Surrogate-model predictions

γ-Bi₂MoO₆(100)/chalcopyrite CaGeN₂(101) interface | estimated r2SCAN+rVV10 | separation work 2.09 J/m²
orthorhombic Co₂Si(101)/rhombohedral CdCl₂(0001) interface | estimated r2SCAN+rVV10 (remark: this method failed a lab check: work of separation) | separation work 0.54 J/m²
I41/amd Mo2N(001) on F-43m DyNiSb(110) | estimated r2SCAN+rVV10 (remark: this method failed a lab check: work of separation) | separation work 2.57 J/m²
bcc V(111)/CsCl-type SmRh(111) interface | estimated r2SCAN+rVV10 | separation work 4.24 J/m²
rock-salt TbAs(100)/cubic Pd₁₃Te₃(100) interface | estimated r2SCAN+rVV10 | separation work 2.1 J/m²
D022 NbGa₃(101)/cubic LuPd(100) interface | estimated r2SCAN+rVV10 | separation work 3.06 J/m²
P63/mmc Zn(0001) on Pm-3m SrTiO3(100) | estimated r2SCAN+rVV10 (remark: this method failed a lab check: work of separation) | separation work 0.8 J/m²
hexagonal Be(101̄1)/orthorhombic AgCuS(100) interface | estimated r2SCAN+rVV10 (remark: this method failed a lab check: work of separation) | separation work 1.72 J/m²